Rough figures, taken from calculations and perturbed at random.

For a BaSiN$_2$(010)/KLaTe$_2$(11$\bar{2}$0) stack, approximate r2SCAN+rVV10 with HSE06 band edges gives the hole barrier from BaSiN$_2$ into KLaTe$_2$ as -0.4 eV.
For the hole barrier from ZnS into HfO$_2$ of a cubic ZnS(100)/tetragonal HfO$_2$(100) stack, approximate r2SCAN+rVV10 with HSE06 band edges yields about 2.13 eV.
Density functional theory with approximate r2SCAN+rVV10 with HSE06 band edges puts the hole barrier from ZnS into GeTe for a hexagonal ZnS(10$\bar{1}$0) [4H polytype]/cubic GeTe(111) stack at about -1.4 eV.
Approximate r2SCAN+rVV10 with HSE06 band edges | a ZnCr$_2$O$_4$(110)/Cu$_3$NbSe$_4$(110) stack | hole barrier from ZnCr$_2$O$_4$ into Cu$_3$NbSe$_4$ | about -1.43 eV
The approximate r2SCAN+rVV10 with HSE06 band edges value of the hole barrier from Ba$_2$ZrO$_4$ into Nb$_2$O$_5$ for a Ba$_2$ZrO$_4$(110)/Nb$_2$O$_5$(100) stack is about 0.25 eV.
This section concerns an AlGaN$_2$(100) [wurtzite (11-20)]/TiP$_2$S$_6$(100) stack, whose hole barrier from AlGaN$_2$ into TiP$_2$S$_6$ in approximate r2SCAN+rVV10 with HSE06 band edges is about 0.24 eV.
For an InSbS$_3$(001)/NaHF$_2$(11$\bar{2}$0) stack, we find the approximate r2SCAN+rVV10 with HSE06 band edges hole barrier from InSbS$_3$ into NaHF$_2$ to be about 3.17 eV.
For a tetragonal GeO$_2$(110)/CuSbS$_2$(001) stack, the hole barrier from GeO$_2$ into CuSbS$_2$ expected from approximate r2SCAN+rVV10 with HSE06 band edges is -3.47 eV.
We consider a HoAuSn(100)/CdZnTe$_2$(100) [zincblende (110)] stack (remark: 4f levels left out), for which the approximate r2SCAN+rVV10 with HSE06 band edges hole barrier from HoAuSn into CdZnTe$_2$ is about 1.01 eV.
Applied to a Ge$_2$Sb$_2$Te$_5$(0001)/Lu$_2$Si$_2$O$_7$(010) stack, approximate r2SCAN+rVV10 with HSE06 band edges gives the hole barrier from Ge$_2$Sb$_2$Te$_5$ into Lu$_2$Si$_2$O$_7$ as 2.6 eV.
The approximate r2SCAN+rVV10 with HSE06 band edges data give the hole barrier from AlGaN$_2$ into Ba$_4$As$_2$O for an AlGaN$_2$(010) [wurtzite (10-10)]/Ba$_4$As$_2$O(001) stack as -2.2 eV.
[approximate r2SCAN+rVV10 with HSE06 band edges] The hole barrier from La$_2$O$_3$ into Ag$_3$AsS$_4$ for a trigonal La$_2$O$_3$(0001)/Ag$_3$AsS$_4$(010) stack is about -1.38 eV.
The hole barrier from Ba$_3$P$_4$ into MgO that approximate r2SCAN+rVV10 with HSE06 band edges assigns to Fdd2 Ba3P4(110) on Fm-3m MgO(100) is about 3.24 eV.
